## Sc3TaMn24Ge16S8 (P6/mmm)
ML-DFT (r2SCAN) results
bandgap calculated with spin–orbit coupling (SOC): 0.0 eV

## MgCo6Ga5 (Cmmm)
ML-DFT (r2SCAN) results
elastic stiffness constant C12: 50 GPa